Machine-learned estimates follow: all values approximate what the named method would give, and none is a calculation or measurement. Some random noise has been added.

Turning to a defect pair in germanium with a single N interstitial next to a single Cr interstitial, the ML-estimated HSE06 pairing energy (isolated neutral defects minus neutral pair, positive if bound) amounts to 2.5 eV.
The entry for the 1NN complex of one Li atom in place of a host Ce atom with one B atom in an interstitial position in fluorite CeO2 (remark: all defects neutral) records the ML-estimated HSE06 defect-defect binding energy as 5.5 eV.
Estimated dopant segregation energy for interstitial Zr at the Hf5Si3/Si(111) interface (remark: an idealized interface) (ML-estimated r2SCAN): -2.4 eV.
For one C atom in place of a host Ge atom in the first coordination shell of the Ru_i defect in SiGe (F-43m) (remark: all defects neutral), the pairwise binding energy expected from ML-estimated HSE06 is about 0.62 eV.
Our ML-estimated r2SCAN estimate of the best-site segregation energy for the Al-on-Ge substitution at the plane of contact between Zr3Si2 (U3Si2 type) and Ge(111) (remark: an idealized interface) is -0.6 eV.
ML-estimated HSE06 | a pair of adjacent defects in SiGe (F-43m) comprising substitutional W on the Si site and Ag at a site normally held by Ge (remark: all defects neutral) | binding energy | 1.27 eV
The ML-estimated HSE06 result for the pairwise binding energy of Mg substituting for Si paired with an extra Ni atom between lattice sites at nearest-neighbour distance in Si (Fd-3m) (remark: all defects neutral) is 1.9 eV.
The table lists the ML-estimated HSE06 pair dissociation energy (energy needed to split the neutral pair into isolated neutral defects) for the nearest-neighbour configuration of a single Br atom replacing Si and substitutional Be on the Ge site in SiGe, ordered as zinc blende (the real alloy is random) as 2.33 eV.
The segregation energy that ML-estimated r2SCAN assigns to Zr at an interstitial site at an interface site in the amorphous Ta0.6Si0.4O2.3/Si(001) stack (remark: an idealized interface; a learned potential made the glass) is about -1.74 eV.
When the As_Si substitutional defect at the interface of Si(001) with an overlayer of WB (remark: an idealized interface) is treated with ML-estimated r2SCAN, the segregation energy (minimum dopant energy over interface sites minus its energy within the semiconductor) is -0.7 eV.
ML-estimated HSE06 pair binding strength (energy by which the neutral pair lies below its separate neutral constituents) for the nearest-neighbour configuration of interstitial Au and substitutional Cl on the Si site in Si: about 2.77 eV.
